Surrogate-model predictions

1. orthorhombic PtSi(100)/trigonal ZrTe₂(0001) junction: ML-estimated r2SCAN+rVV10 work of separation 0.67 J m⁻²
2. Im-3m V(100) on Cmc21 Si2N2O(100): ML-estimated r2SCAN+rVV10 (remark: this method failed a lab check: work of separation) work of separation 3.26 J m⁻²
3. L12 NbIr₃(110)/orthorhombic Ca₃SiO(001) junction: ML-estimated r2SCAN+rVV10 (remark: this method failed a lab check: work of separation) work of separation 2.74 J m⁻²
4. P4132 Ta3Al2C(110) on Fm-3m Rb2O(110): ML-estimated r2SCAN+rVV10 (remark: this method failed a lab check: work of separation) work of separation 2.02 J m⁻²
5. bcc Ta(110)/cubic Ag₂O(100) junction: ML-estimated r2SCAN+rVV10 (remark: this method failed a lab check: work of separation) work of separation 5.38 J m⁻²
6. Cu(001) on ZnF2(100) (rutile structure): ML-estimated r2SCAN+rVV10 (remark: this method has passed no lab check, and failed one on pairs that react) work of separation 0.57 J m⁻²
7. Na(110) on top of IrSi(011): ML-estimated r2SCAN+rVV10 (remark: this method has passed no lab check, and failed one on pairs that react) work of separation 1.64 J m⁻²
8. Im-3m Li(100) on P63/mcm Y5Si3(10-10): ML-estimated r2SCAN+rVV10 work of separation 1.51 J m⁻²
9. bcc Ta(110)/tetragonal CdSnP₂(110) junction: ML-estimated r2SCAN+rVV10 (remark: this method failed a lab check: work of separation) work of separation 3.11 J m⁻²
10. Fm-3m LiI(100) on Pm-3m BaZrO3(100): ML-estimated r2SCAN+rVV10 work of separation 0.81 J m⁻²
11. I4/mmm TaNi2(112) on P42/mnm FeF2(001): ML-estimated r2SCAN+rVV10 (remark: this method failed a lab check: work of separation) work of separation 2.93 J m⁻²
12. hexagonal Nb₅N₆(101̄0)/tetragonal InBi(001) junction: ML-estimated r2SCAN+rVV10 work of separation 1.6 J m⁻²
13. tetragonal ZrSiS(001)/body-centered tetragonal In(110) junction: ML-estimated r2SCAN+rVV10 work of separation 0.49 J m⁻²
14. monoclinic Nb₂Se₃(101̄)/tetragonal AlInAs₂(112) [zincblende (110)] junction: ML-estimated r2SCAN+rVV10 (remark: this method failed a lab check: work of separation) work of separation 0.3 J m⁻²
15. trigonal CaMg₂Bi₂(0001)/phase III KNO₃(112̄0) junction: ML-estimated r2SCAN+rVV10 work of separation 0.58 J m⁻²
16. Fm-3m GeTe(110) on F-43m ScNiBi(110): ML-estimated r2SCAN+rVV10 work of separation 1.66 J m⁻²
17. R32 Ni3S2(10-11) on Pm-3m TiIr3(110): ML-estimated r2SCAN+rVV10 work of separation 2.9 J m⁻²
18. L12 HfIr₃(100)/cubic TiC(100) junction: ML-estimated r2SCAN+rVV10 work of separation 3.98 J m⁻²
19. cubic DyH₂(110)/C15 YRh₂(100) junction: ML-estimated r2SCAN+rVV10 work of separation 2.61 J m⁻²
20. cubic AlP(100)/pyrochlore La₂Sn₂O₇(100) junction: ML-estimated r2SCAN+rVV10 work of separation 4.32 J m⁻²
21. Fm-3m HfN(100) on Pbam Y4C5(110): ML-estimated r2SCAN+rVV10 work of separation 1.98 J m⁻²
22. I4/mcm Cr5B3(112) on P-6m2 MoP(10-10): ML-estimated r2SCAN+rVV10 work of separation 4.12 J m⁻²
23. cubic TaN(100)/defect chalcopyrite ZnIn₂Te₄(001) junction: ML-estimated r2SCAN+rVV10 (remark: this method failed a lab check: work of separation) work of separation 1.33 J m⁻²
24. cubic Sr₃SnO(100)/AlB2-type ThNi₂(101̄1) junction: ML-estimated r2SCAN+rVV10 work of separation 1.68 J m⁻²
25. Fm-3m NiSi2(111) on P-3m1 BaMg2As2(0001): ML-estimated r2SCAN+rVV10 (remark: this method failed a lab check: work of separation) work of separation 0.96 J m⁻²
26. rhombohedral As(0001)/CsCl-type NdHg(110) junction: ML-estimated r2SCAN+rVV10 work of separation 1.25 J m⁻²
27. cubic LaRu₂(100)/cubic CsAu(110) junction: ML-estimated r2SCAN+rVV10 (remark: this method failed a lab check: work of separation) work of separation 1.26 J m⁻²
28. fcc Pd(110)/orthorhombic Bi₂S₃(100) junction: ML-estimated r2SCAN+rVV10 (remark: this method failed a lab check: work of separation) work of separation 1.96 J m⁻²
29. monoclinic V₂O₅(001)/scheelite-type HfGeO₄(112) junction: ML-estimated r2SCAN+rVV10 work of separation 0.59 J m⁻²
30. monoclinic Al₂O₃(100)/tetragonal Cu₂CdGeSe₄(001) junction: ML-estimated r2SCAN+rVV10 work of separation 0.4 J m⁻²
31. orthorhombic CuTe(001)/TaN(101̄0) (P6̄2m) junction: ML-estimated r2SCAN+rVV10 work of separation 1.66 J m⁻²
32. orthorhombic PtF₄(010)/cubic CdTe(111)B junction: ML-estimated r2SCAN+rVV10 work of separation 1.06 J m⁻²